Machine-learning estimates, not calculations

Q: What does surrogate r2SCAN+rVV10 give for I4/mcm Ta5Ge3(110) on P-62m SrP(10-10) (remark: this method failed a lab check: work of separation)?
A: The work of separation is 2.3 J/m².

Task: estimate the surrogate r2SCAN+rVV10 result for P-3m1 MgI2(0001) on I-42d CuGaTe2(110).
Answer: work of separation 0.15 J/m²

Task: estimate the surrogate r2SCAN+rVV10 result for the Re (0001)/diamond-type C (001) interface (remark: this method failed its lab check).
Answer: work of separation 4.53 J/m²

Q: What does surrogate r2SCAN+rVV10 give for cubic FeCo (110) on top of cubic TbAs (100)?
A: The work of separation is 2.44 J/m².